Estimates from a network trained on simulations for possibly hypothetical materials

With ML-r2SCAN, we obtain for a PtSb contact on 4H-SiC(0001) an interface energy of 1.0 J/m².

With ML-r2SCAN, we obtain for RhSb on AlP(001) an interface energy of 0.9 J/m².

With ML-r2SCAN, we obtain for Re2P on Si(110) an interface energy of 1.2 J/m².

Calculations on Mg on CdS(0001) with ML-r2SCAN yield an interface energy of -1.8 J/m².

Calculations on HfGa2 on BAs(110) with ML-r2SCAN yield an interface energy of 1.1 J/m².

With ML-r2SCAN, we obtain for Fe5Si3 on InGaAs2(110) an interface energy of 1.9 J/m².

Calculations on NbCrN on AlGaAs2(001) with ML-r2SCAN yield an interface energy of 0.4 J/m².

With ML-r2SCAN, we obtain for a WC contact on H-terminated diamond(111) an interface energy of 2.8 J/m².

Calculations on a K contact on 4H-SiC(000-1) with ML-r2SCAN yield an interface energy of 2.2 J/m².

Calculations on CaAg on ZnO(000-1) with ML-r2SCAN yield an interface energy of -2.2 J/m².

With ML-r2SCAN, we obtain for V3Si on Ga2AsSb(110) an interface energy of 1.0 J/m².

With ML-r2SCAN, we obtain for an YPb2 contact on ZnO(0001) an interface energy of -2.8 J/m².

With ML-r2SCAN, we obtain for a TaRh3 contact on Si(100), with Ir segregated at the interface an interface energy of -0.6 J/m².

Calculations on a Hf3Si2 contact on 4H-SiC(000-1) with ML-r2SCAN yield an interface energy of 1.8 J/m².

Calculations on a Ni2Ga3 contact on ZnO(10-10) with ML-r2SCAN yield an interface energy of 1.3 J/m².

Calculations on ScPd on AlSb(001) with ML-r2SCAN yield an interface energy of 0.3 J/m².